Estimates, from a fitted model

Columns: ML-estimated band gap energy [electronvolts]; ML-estimated volume per atom [Å³/atom]
Zn$_{0.98}$Cd$_{0.02}$Se = 2.6 22.8
LiSnBr$_{3}$ = 3.1 29.0
Cs$_{2}$AgBi$_{0.18}$Sb$_{0.82}$Br$_{6}$ (Fm-3m) = 2.1 35.8
Ce$_{2}$MgSe$_{4}$ = 2.1 27.0
Bi$_{2}$SeMn$_{2}$O$_{11}$ = 2.1 12.62
Mg$_{0.63}$Ni$_{0.37}$TiO$_{3}$ = 2.9 10.19
CrSbSe$_{4}$ = 0.56 23.4
Bi$_{4}$GeSe$_{0.01}$Te$_{6.99}$ = 0.19 32.2
Ba$_{5}$Tl$_{4}$Se$_{10}$ = 1.4 31.8
Li$_{0.43}$Ni$_{0.57}$O = 0.40 8.90
LaAl$_{3}$B$_{4}$S$_{12}$ = 3.3 19.47
Ca$_{2}$CuO$_{6}$Te (P2$_{1}$/c) = 2.7 11.76
Ca0.15Li2GeBa0.85S4 = 3.6 21.9
Sr$_{3}$Sc$_{2}$(VO$_{4}$)$_{4}$ = 3.0 13.66
Ag$_{2}$Pd$_{3}$S$_{4}$ = 0.9 18.01
NdAs(VO4)2 = 2.6 13.15
Nd3MoO7 (Cmcm) = 1.8 14.07
KRb2BiCl6 = 3.3 32.9
Tl$_{0.7}$K$_{0.3}$HoSe$_{2}$ = 1.7 28.4
AlAgGe$_{3}$Se$_{8}$ = 2.2 25.4
Cd$_{0.15}$Zn$_{0.85}$SiAs$_{2}$ = 1.8 21.8
Ba$_{0.01}$Sr$_{0.99}$Sm$_{2}$Se$_{4}$ = 2.2 27.6
Nb$_{3}$Fe$_{5}$O$_{15}$ = 1.8 10.90
Rb$_{2}$PdCl$_{5.75}$I$_{0.25}$ = 1.9 27.6
C0.97B0.03 = 3.9 6.64
YBi1.62Sb0.38BrO4 = 2.2 17.08
K$_{10}$Sn$_{2}$C$_{3}$Cl$_{23}$ = 3.7 27.9
Ca$_{2}$InAgS$_{4}$ = 2.3 22.9
AsPNO$_{2}$F$_{11}$ = 5.6 13.63
Lu$_{0.3}$Tb$_{0.7}$VO$_{4}$ = 3.6 13.41
Pb0.39Sn0.61Se (Fm-3m) = 0.09 27.9
Cs$_{2}$H$_{3}$SnI$_{3}$ = 3.3 33.5